Estimates for ideal, clean interfaces

compound  method  remark  work of separation W$_{sep}$ [J/m²]
Pm-3m NdCd(110) on P42/mnm NiF2(110)  ML-estimated r²SCAN+rVV10  this method failed a lab check: work of separation  1.4
P6$_{3}$/mmc WS$_{2}$(0001) covered by Fm$\bar{3}$m NdSb(100)  ML-estimated r²SCAN+rVV10  this method failed a lab check: work of separation  0.36
I$\bar{4}$ Ni$_{3}$P(101) covered by P$\bar{3}$m1 Ag$_{2}$F(01$\bar{1}$1)  ML-estimated r²SCAN+rVV10  -  1.89
Pbam PbZrO3(100) on I-42d AgInS2(110)  ML-estimated r²SCAN+rVV10  -  0.74
Fm$\bar{3}$m Fe$_{3}$Si(100) covered by P4/mmm FePt(101)  ML-estimated r²SCAN+rVV10  -  4.39
Fm$\bar{3}$m TiN(100) covered by I4/mmm In(101)  ML-estimated r²SCAN+rVV10  -  1.04
Cmcm NiB(010) on R-3 La4Ti3O12(01-12)  ML-estimated r²SCAN+rVV10  this method failed a lab check: work of separation  0.89
Im-3m Li(111) on P63/mmc Sr(10-11)  ML-estimated r²SCAN+rVV10  -  0.83
Fd$\bar{3}$m ScNi$_{2}$(110) covered by I$\bar{4}$3d Cu$_{15}$Si$_{4}$(110)  ML-estimated r²SCAN+rVV10  -  4
C2/m Ni$_{3}$Sn$_{4}$(100) covered by P6$_{3}$/mmc Ru(10$\bar{1}$0)  ML-estimated r²SCAN+rVV10  -  3.7
I4$_{1}$/amd CaCrO$_{4}$(101) covered by P4/mbm V$_{3}$B$_{2}$(100)  ML-estimated r²SCAN+rVV10  this method failed a lab check: work of separation  3.16
R$\bar{3}$m CsICl$_{2}$(11$\bar{2}$0) covered by P4$_{2}$/nmc Nb$_{4}$O$_{5}$(100)  ML-estimated r²SCAN+rVV10  this method failed a lab check: work of separation  1.95
Fm-3m Cs2PtCl6(110) on P21/c As2S3(010)  ML-estimated r²SCAN+rVV10  -  0.16
I4/mcm W$_{2}$B(001) covered by P6$_{3}$/mmc Mg(0001)  ML-estimated r²SCAN+rVV10  -  3.04
Cmc2$_{1}$ Ge$_{2}$ON$_{2}$(110) covered by P$\bar{4}$m2 AlInP$_{2}$(100) [zincblende (110)]  ML-estimated r²SCAN+rVV10  -  1.64
R$\bar{3}$m KTbS$_{2}$(0001) covered by P6$_{3}$/mmc Zr(10$\bar{1}$0)  ML-estimated r²SCAN+rVV10  this method failed a lab check: work of separation  0.36
Cc Ga$_{2}$Se$_{3}$(010) covered by Pm$\bar{3}$m CuAu$_{3}$(100)  ML-estimated r²SCAN+rVV10  this method failed a lab check: work of separation  1.26
Pm$\bar{3}$m RuAl(110) covered by P6$_{3}$/mmc Os(0001)  ML-estimated r²SCAN+rVV10  -  5.52
Fm-3m K2O(110) on F-43m GaAs(110)  ML-estimated r²SCAN+rVV10  -  0.9
I4/m Nb$_{4}$N$_{5}$(100) covered by P4/mmm NbIr(101)  ML-estimated r²SCAN+rVV10  -  2.72
P$\bar{6}$2m TaN(10$\bar{1}$0) covered by P4$_{2}$/n Zr$_{3}$Ge(100)  ML-estimated r²SCAN+rVV10  -  4.69
I$\bar{4}$2d SiO$_{2}$(110) covered by P6$_{3}$/mmc Mg(0001)  ML-estimated r²SCAN+rVV10  this method failed a lab check: work of separation  1.78
P2$_{1}$/c Sr$_{2}$B$_{2}$O$_{5}$(001) covered by Ia$\bar{3}$ Dy$_{2}$O$_{3}$(110)  ML-estimated r²SCAN+rVV10  -  2.01
HfSi(210) (FeB structure)/Sr(111) interface  ML-estimated r²SCAN+rVV10  this method has passed no lab check, and failed one on pairs that react  1.6